Calculated results with some random noise added

Q: What does approximate r2SCAN give for the +3 state of interstitial La atoms in InGaAs2 (ordered zinc-blende)?
A: The long-range migration barrier (within the (0 0 1) plane) is 0.77 eV.

Task: estimate the approximate r2SCAN result for interstitial Na atoms with charge +1 in β-Ga2O3.
Answer: migration energy (along [0 1 0]) 0.35 eV

Q: What does approximate r2SCAN give for the +2 state of interstitial Ti atoms in wurtzite AlN (unpaired electrons: 2) (remark: r2SCAN's barrier changed by +0.32 eV from the smaller supercell to the larger, so it may not be converged in the cell's size; The lowest form's or the saddle's largest moves, in the smaller cell and then in HSE06, add up to over 0.8 Å, so HSE06's value is less sure)?
A: The migration energy (within the (0 0 1) plane) is 2.68 eV.

Task: estimate the approximate r2SCAN result for interstitial Ge diffusion in SiC [F-43m] (3C, charge +4).
Answer: activation energy for migration (in all three dimensions) 4.12 eV

Task: estimate the approximate r2SCAN result for mobile interstitial Mo with charge +3 in Al2O3 [R-3c] (corundum, unpaired electrons: 3) (remark: 1 of the search's elastic bands or relaxations gave no result, which could hide a lower path).
Answer: migration barrier (along [0 0 1]) 3.46 eV

Q: What does approximate r2SCAN give for migration of interstitial antimony in BN [F-43m] (zinc-blende, charge -1)?
A: The hopping barrier for long-range diffusion (in all three dimensions) is 5.72 eV.

Task: estimate the approximate HSE06 result for Ti migration by the interstitial mechanism in Si2N2O [Cmc21] (orthorhombic, charge +2, unpaired electrons: 2).
Answer: hopping barrier for long-range diffusion (along [0 0 1]) 0.91 eV

Q: What does approximate r2SCAN give for the interstitial Ta atom in the +5 charge state in TiO2 [I41/amd] (anatase) (remark: In r2SCAN a form with the displaced host atom further from the guest, or the host further rearranged, lies up to 0.3 eV below the lowest compact form)?
A: The migration enthalpy (in all three dimensions) is 2.26 eV.

Task: estimate the approximate HSE06 result for K atom at an interstitial site carrying total charge +1 in BeO (wurtzite).
Answer: migration barrier (within the (0 0 1) plane) 1.54 eV

Q: What does approximate r2SCAN give for interstitial lanthanum diffusion in MoS2 [P63/mmc] (bulk 2H, charge +3) (remark: r2SCAN's barrier changed by -0.38 eV from the smaller supercell to the larger, so it may not be converged in the cell's size)?
A: The migration enthalpy (within the (0 0 1) plane) is 1.58 eV.

Q: What does approximate r2SCAN give for interstitial Be in charge state +2 in LaAlO3 [R-3c] (rhombohedral)?
A: The energy barrier for diffusion (excluding formation) (in all three dimensions) is 0.89 eV.

Task: estimate the approximate r2SCAN result for mobile interstitial Ag carrying total charge +1 in BAs [F-43m] (zinc-blende).
Answer: migration barrier (in all three dimensions) 1.35 eV

Q: What does approximate r2SCAN give for Pt atom at an interstitial site [+2] in GeO2 [P3121] (α-quartz)?
A: The long-range migration barrier (along [0 0 1]) is 1.06 eV.

Task: estimate the approximate r2SCAN result for migration of interstitial Mn in Sc2O3 [Ia-3] (bixbyite, charge +3, unpaired electrons: 4).
Answer: energy barrier for diffusion (excluding formation) (in all three dimensions) 1.03 eV

Q: What does approximate r2SCAN give for diffusing Au interstitials in charge state -1 in Hf0.5Zr0.5O2 in hafnia's polar orthorhombic form, with Hf and Zr in alternate (001) planes (remark: In r2SCAN a form with the displaced host atom further from the guest, or the host further rearranged, lies up to 0.1 eV below the lowest compact form)?
A: The energy barrier for diffusion (excluding formation) (along [1 0 0]) is 1.4 eV.

Q: What does approximate HSE06 give for the +1 state of diffusing Fe interstitials in AlAs (zinc-blende, unpaired electrons: 3)?
A: The migration barrier (in all three dimensions) is 0.89 eV.